Surrogate-model predictions

Task: estimate the ML-predicted r²SCAN+rVV10 result for a Ni₃Se₂(112̄0)/NiS(112̄0) stack.
Answer: work of separation 2.09 J/m²

Task: estimate the ML-predicted r²SCAN+rVV10 result for a PrCd(110)/TiN(100) stack.
Answer: work of separation 1.49 J/m²

Task: estimate the ML-predicted r²SCAN+rVV10 result for Pnma Ni3B(010) on P63/mmc BaAgP(0001) (remark: this method failed a lab check: work of separation).
Answer: work of separation 2.12 J/m²

Task: estimate the ML-predicted r²SCAN+rVV10 result for Pm-3m ScPd3(110) on I41/amd BaCu2O2(001) (remark: this method failed a lab check: work of separation).
Answer: work of separation 2.41 J/m²

Q: What does ML-predicted r²SCAN+rVV10 give for a Bi₃Se₄(0001)/BP(100) stack (remark: this method failed a lab check: work of separation)?
A: The work of separation is 1.08 J/m².

Q: What does ML-predicted r²SCAN+rVV10 give for an Ag(100)/hexagonal La(0001) stack?
A: The work of separation is 2.08 J/m².

Task: estimate the ML-predicted r²SCAN+rVV10 result for a ScSb(100)/RuP₂(101) stack (remark: this method failed a lab check: work of separation).
Answer: work of separation 1.85 J/m²

Q: What does ML-predicted r²SCAN+rVV10 give for a Hf₂S(0001)/SrZn₂P₂(0001) stack (remark: this method failed a lab check: work of separation)?
A: The work of separation is 2.59 J/m².

Task: estimate the ML-predicted r²SCAN+rVV10 result for Pm-3m CoGa(110) on C2/m TiO(001).
Answer: work of separation 2.41 J/m²

Task: estimate the ML-predicted r²SCAN+rVV10 result for TiN(001) on top of LaGaO₃(120) (remark: this method failed a lab check: a work of adhesion's change between two substrates).
Answer: work of separation 1.18 J/m²

Q: What does ML-predicted r²SCAN+rVV10 give for P63/mmc Hf2S(0001) on Cmcm CrB(111)?
A: The work of separation is 4.61 J/m².

Q: What does ML-predicted r²SCAN+rVV10 give for a Mo₅Ge₃(101)/monoclinic MoO₂(100) stack?
A: The work of separation is 2.21 J/m².

Task: estimate the ML-predicted r²SCAN+rVV10 result for a MgAu(110)/PtSn(101̄0) stack.
Answer: work of separation 1.58 J/m²

Task: estimate the ML-predicted r²SCAN+rVV10 result for a Cr₅B₃(112)/DyH₂(111) stack.
Answer: work of separation 3.15 J/m²

Q: What does ML-predicted r²SCAN+rVV10 give for a Ta₃Al₂C(100)/TaAs₂(201̄) stack?
A: The work of separation is 2.88 J/m².

Q: What does ML-predicted r²SCAN+rVV10 give for a ZnSe(111)A/PrBr₃(101̄0) stack?
A: The work of separation is 0.28 J/m².

Q: What does ML-predicted r²SCAN+rVV10 give for Y(0001) on top of InTaO₄(010) (remark: this method failed a lab check: a work of adhesion's change between two substrates)?
A: The work of separation is 3.29 J/m².

Q: What does ML-predicted r²SCAN+rVV10 give for P6/mmm ZrB2(0001) on Fm-3m Fe3Al(100)?
A: The work of separation is 5.77 J/m².

Task: estimate the ML-predicted r²SCAN+rVV10 result for a SrZn₂P₂(101̄1)/LaCuOS(001) stack.
Answer: work of separation 1.57 J/m²

Q: What does ML-predicted r²SCAN+rVV10 give for P4/nmm SmSF(001) on Cmc21 Bi2SiO5(100)?
A: The work of separation is 1.13 J/m².

Task: estimate the ML-predicted r²SCAN+rVV10 result for a W₂C(010)/DyH₂(110) stack.
Answer: work of separation 3.03 J/m²

Q: What does ML-predicted r²SCAN+rVV10 give for a CoAl(100)/CoCr₂O₄(110) stack (remark: this method failed a lab check: work of separation)?
A: The work of separation is 2.71 J/m².

Q: What does ML-predicted r²SCAN+rVV10 give for a Hf₅Ge₃(101̄0)/Nb₃B₄(001) stack?
A: The work of separation is 4.43 J/m².

Q: What does ML-predicted r²SCAN+rVV10 give for a ScPd₃(110)/YB₆(110) stack?
A: The work of separation is 4.47 J/m².